Estimates, from a fitted model

For each compound: ML-estimated work function φ [eV]; ML-estimated atomic volume [Å^3]; ML-estimated bulk modulus [GPa]; ML-estimated linear thermal expansion coefficient [×10⁻⁶ K⁻¹]
CH6NSnBr0.75I2.25 4.71 19.02 11.6 27.9
Li2C4PdS4O4 5.14 17.80 14.4 20.4
NaS4 4.91 24.4 14.1 29.2
In0.7Sn0.3Bi4Te7 5.08 33.2 36.7 16.8
BaMgIF 3.13 28.2 32.6 24.5
GeH5CN2Cl3 5.18 14.71 11.1 27.7
Ta3Si 4.12 16.65 210 6.3
Bi1.79Ga0.21S1.85Se1.15 5.31 26.1 41.7 14.5
SnH5CBr2F3 4.85 15.39 10.7 31.0
Si2IrO6 5.97 11.36 87 7.0
Na3Li2GdSnBr12 4.81 29.4 16.9 33.0
B2Ca 2.56 12.72 120 8.9
RbTlCrAgS3 3.59 24.9 27.8 21.1
Cr2Ge 4.41 13.00 132 16.5
AsCoS3 5.38 19.11 32.1 14.8
Sr2In6Pb3S14 4.64 23.2 56 14.9